Compound; Symmetry; Case; Theory; Remark; Result
GeSi3C4; I-4; point defect Ge(Si); ML-HSE06; further charges may be stable; (+/0) CTL above the VBM 0.03 eV
BaCu2O2; I41/amd; interstitial H; ML-r2SCAN with HSE06 band edges; further charges may be stable; acceptor ionization energy (0/-) 1.98 eV
LaBS3; P21/c; -; ML-r²SCAN; -; CBM effective mass 2.09 m0
AgMg(110) on GaPO4(01−12) (berlinite structure); -; -; ML-r2SCAN+rVV10 with HSE06 band edges; -; n-type Schottky barrier 1.98 eV
SrZnGe2O6; C2/c; (010) surface; ML-r²SCAN; -; specific surface energy 0.79 J m-2
RbSr6Mg4InAs8; P21/c; -; ML-HSE06; -; predicted E_gap 1.69 eV
Sn3O2Br2; P21/m; -; ML-r2SCAN+rVV10; -; predicted E_gap 1.82 eV
Re on O-terminated diamond(110); -; -; ML-r2SCAN with HSE06 band edges; this method failed a lab check; n-type Schottky barrier 3.58 eV
Tl2WO6 (thallium tungsten oxide); P21/c; (010) face, from the bulk band edges; ML-HSE06; -; ionization potential (IP) 8.38 eV
GaCr5Se8 (gallium chromium selenide); F-43m; -; ML-r²SCAN; without LO-TO splitting; top zone-centre optical mode 286 1/cm
LaSnOSe2; P4/nmm; -; ML-r2SCAN+rVV10; -; plasma frequency 3.56 eV
a-Ti0.6B0.4O1.31N0.33/Si gate stack; -; -; ML-r2SCAN with hybrid band edges; "a learned potential made the glass; this method failed a lab check"; conduction band offset (Ti0.6B0.4O1.31N0.33 relative to Si) 0.33 eV
vanadium(III) oxyfluoride (VOF); P21; neutral point defect Vac(V), in the vanadium-rich limit; ML-r2SCAN+U+rVV10; -; defect formation enthalpy ΔH_f 4.80 eV
Cd2ZnS3 (cadmium zinc sulfide); Cmc21; point defect S(i), at the chemical potential limit most favorable to the defect; ML-r2SCAN with HSE06 band edges; further charges may be stable; defect formation energy with E_F halfway between the VBM and CBM 1.62 eV
intermetallic BaRh2Zn2; P21/c; neutral point defect V(Ba), in the barium-rich limit; ML-r²SCAN; -; defect formation enthalpy ΔH_f 3.58 eV
Ga4SiO8; C2/m; point defect Cl(O), at the chemical potential limit most favorable to the defect; ML-r2SCAN with HSE06 band edges; further charges may be stable; defect formation energy with E_F halfway between the VBM and CBM 1.00 eV
SrGeO3/YScO3 on CaTiO3(001); -; -; an ML model of a dielectric-dependent hybrid+SOC; this method failed a lab check; conduction-band offset (YScO3 minus SrGeO3) 3.95 eV
YBiMgSiO6; Pc; -; ML-r²SCAN; -; CBM effective mass 1.01 m0
CaAl2TiN4 (calcium aluminum titanium nitride); R-3m; (02-21) face; ML-r²SCAN; -; specific surface energy 1.50 J m-2
NaMgSb (sodium magnesium antimonide); P4/nmm; (001) face; ML-r²SCAN; -; ionization potential (IP) 3.28 eV
Au2Bi on diamond(100); -; -; ML-r2SCAN with HSE06 band edges; this method failed a lab check; n-type Schottky barrier 4.36 eV
Mg30SrPtO32; P4/mmm; -; ML-HSE06; -; predicted E_gap 2.95 eV
YCuO2; R-3m; interstitial H; ML-r2SCAN with HSE06 band edges; further charges may be stable; (+/0) CTL above the VBM 1.55 eV
iron-nickel-hafnium glass (75 at.% Fe, 13 at.% Ni and 12 at.% Hf); -; -; ML-r²SCAN; a learned potential made the glass; density (d) 9.14 g/cm³